Formula  Symmetry  System  Theory  Remark  Result
CaMg(CO3)2  R-3  Co on Mg's site  ML-HSE06 hybrid DFT  further charges may be stable  transition level above valence band (0/-1) 5.5 eV
monoclinic Ca₂Si₅N₈  Cc  -  ML-r²SCAN+rVV10  -  hole mass 3.0 m_e
monoclinic Ba₂P₂O₇  C2/m  -  ML-PBEsol+U  -  electronic permittivity 2.7
InSb (111)A [F4̄3m] on top of InSe (0001) [P6₃/mmc]  -  -  ML-r²SCAN+rVV10  this method failed a lab check  work of separation 0.3 J/m²
In₂O₃ (110) [Ia3̄] on top of NaHoO₂ (0001) [R3̄m]  -  -  ML-r²SCAN+rVV10 with HSE06 band edges  4f levels left out  valence offset (film less substrate) -0.3 eV
orthorhombic PbGd₂ZrO₇  Imma  -  ML-r2SCAN meta-GGA  -  bulk modulus 163 GPa
Gd₃Si₅ on top of CdS (0001)  -  -  ML-r²SCAN with HSE06 band edges  this method failed a lab check; 4f levels left out  electron barrier -0.3 eV
monoclinic Ca₃Sc₂Zn₆Ga₁₈Ir₆  Pm  -  ML-r2SCAN meta-GGA  -  plasma frequency 3.1 eV
monoclinic Na₂BiN₂  P2₁/c  (001) surface plane  ML-r2SCAN meta-GGA  -  ionization energy 2.9 eV
rhombohedral Cu₁₅TaNb₄S₂₀  R3m  -  ML-r²SCAN+rVV10  -  electron effective mass 2.1 electron masses
Cr (110) bonded to Si-terminated La₂SiO₅ (010)  -  -  ML-r²SCAN+rVV10  this method failed a lab check  work of separation 1.4 J/m²
Tl (0001) bonded to Ta₂O₅ (110)  -  -  ML-r²SCAN+rVV10 with HSE06 band edges  -  electron barrier 1.6 eV
Rb2AgAu2  Immm  (001) surface  ML-DFT (PBEsol)  -  work function 1.5 eV
P-6m2 WN(0001) on P42/mnm TiO2(101), fit 2  -  -  ML-r²SCAN+rVV10 with HSE06 band edges  this method failed a lab check  electron barrier 0.6 eV
non-crystalline Hf₀.₆₈Al₀.₂₈Zr₀.₀₄Ox  -  -  ML-r²SCAN+rVV10  a learned potential made the glass  density 8.0 g/cm³
orthorhombic Mg₅Cu₄Ag  Cmmm  (221) surface plane  ML-r2SCAN meta-GGA  -  work function 4.0 eV
tetragonal BPO₄  I4̄  Si-on-B substitution  ML-HSE06 hybrid DFT  further charges may be stable  transition level above valence band (+1/0) 6.9 eV
a-SiO₂/a-HfO₂ interface with VO_x interlayer (V dose 3.6×10¹⁴ cm⁻²)  -  -  ML-r2SCAN meta-GGA  a learned potential made the glass; this method failed a lab check; the HfO2 is largely crystalline  threshold shift -0.23 V
orthorhombic Lu₂GaO₃  Pmmn  -  ML-r2SCAN meta-GGA  -  bulk modulus 106 GPa
monoclinic Zn₅Te₄S  Cm  -  ML-HSE06 hybrid DFT  -  predicted band gap 2.1 eV
tetragonal AgGa₂AsSe₂  I4̄m2  O-on-As substitution, in the growth that favours it most  ML-r²SCAN+rVV10 with HSE06 band edges  further charges may be stable  formation energy with Fermi level in mid gap 2.2 eV
monoclinic Sr₃Ca₃Gd₄O₁₂  P2₁/c  (101̄) surface plane  ML-r2SCAN meta-GGA  -  surface energy 1.0 J/m²
rhombohedral NaMgCl₃  R3̄  (0001) surface plane  ML-r²SCAN+rVV10  -  surface energy 0.2 J/m²
PdAs₂ on top of 4H-SiC (0001)  -  -  ML-r2SCAN meta-GGA  -  interface energy 1.7 J/m²